Task: estimate the ML-DFT (r2SCAN) result for Sr3O2F2 (R-3m).
Answer: mh* 7.5 m₀

Q: What does ML-r²SCAN+rVV10 give for Ta3Sb2S6I6Cl10 (P-1)?
A: The mh* is 5.8 m₀.

Q: What does ML-r²SCAN+rVV10 give for K₄Au₂BiAl (Amm2, No. 38)?
A: The mh* is 1.44 m₀.

Task: estimate the ML-DFT (r2SCAN) result for RaSr₇Hf₆Ti₂O₂₄ (P1̄, No. 2).
Answer: mh* 3.01 m₀

Task: estimate the ML-r²SCAN+U result for CuNiV₂O₇ (P1̄, No. 2).
Answer: mh* 9.8 m₀

Q: What does ML-r²SCAN+U+rVV10 give for NaAl2Br8 (Pbam)?
A: The mh* is 6.5 m₀.

Q: What does ML-r²SCAN+rVV10 give for Cs₃SmP₂S₈ (P2₁/c, No. 14)?
A: The mh* is 2.53 m₀.

Task: estimate the ML-r²SCAN+U result for Li2MnGeO4 (Ibam).
Answer: mh* 11.7 m₀

Task: estimate the ML-r²SCAN+rVV10 result for K₂C₄O₂S₂·2H₂O (P2₁/c, No. 14).
Answer: mh* 2.26 m₀

Task: estimate the ML-r²SCAN+rVV10 result for TlCaSF (R3m, No. 160).
Answer: mh* 0.86 m₀

Q: What does ML-r²SCAN+U+rVV10 give for Si₁₆H₂₀MnN₂O₁₈ (P1̄, No. 2)?
A: The mh* is 26.0 m₀.

Task: estimate the ML-DFT (r2SCAN) result for Ca₄Ge₃S₄O₇ (P6₃/mmc, No. 194).
Answer: mh* 2.50 m₀

Q: What does ML-r²SCAN+U give for alluaudite-type NaMn₃(HPO₄)₂(PO₄)?
A: The mh* is 11.7 m₀.

Task: estimate the ML-DFT (r2SCAN) result for PrP₂ (praseodymium diphosphide) (Cc, No. 9).
Answer: mh* 0.99 m₀

Q: What does ML-DFT (r2SCAN) give for BaY₂(TeO₃)₄ (P1̄, No. 2)?
A: The mh* is 3.8 m₀.

Q: What does ML-r²SCAN+rVV10 give for CsGeBr3 (Pm-3m)?
A: The mh* is 0.120 m₀.